# Output of a DFT surrogate for materials that may not exist (not first-principles results)

## V2Hf (#141), (110)-oriented surface
ML-r2SCAN results
γ_surf: 2.1 J m⁻²

## VNi2 on α-Ga2O3(0001)
ML-r2SCAN results
interfacial energy σ: 0.7 J m⁻²

## La2Ba2O5 (#63)
ML-r2SCAN results
clamped-ion dielectric permittivity ε(∞): 4.0

## Ta3MnTe8 (#160)
ML-r2SCAN+rVV10, from the Fermi surface results
directionally averaged Drude plasma energy: 1.8 eV

## Ga7InSe20 (#8), (100)-oriented surface
ML-RPBE results
OH adsorption energy (RPBE): 1.2 eV

## Cd3HgAs2Br2 (#51)
ML-r2SCAN+rVV10 results
formation energy: -0.4 eV/atom

## Ti2HfO6 (#12), Hf_i diffusion, ion charge: 1, path: the easiest
ML-HSE06 on a learned potential's paths results
barrier height for migration: 2.0 eV

## Zr-terminated SrZrO3(101) with an In(101) overlayer
ML-r2SCAN+rVV10 results
remark: this method failed a lab check
work of separation: 0.7 J m⁻²

## Ag3Cu2Ba4Cs2 (#160)
ML-r2SCAN+rVV10 results
remark: without LO-TO splitting
highest phonon wavenumber at q = 0 (without LO–TO splitting): 160 cm⁻¹

## P63/mmc Tl(0001) on R-3m Sr3V2O8(0001)
ML-r2SCAN+rVV10 results
remark: this method failed a lab check
work of separation: 0.4 J m⁻²

## Zn2TeS (#122), (110)-oriented surface
ML-r2SCAN results
γ_surf: 0.4 J m⁻²

## interface of In0.5Al0.5As0.625P0.375 with ZnSe0.375Te0.625, coherently strained to (001)-oriented InP
ML-HSE06 with spin–orbit coupling results
remark: this method failed a lab check
conduction band offset Ec(ZnSe0.375Te0.625) − Ec(In0.5Al0.5As0.625P0.375): 0.3 eV